Estimates, from a fitted model

Sample: AgIn5La4Sr2Te16. Known ML-estimated energy gap: 1.24 electron volts.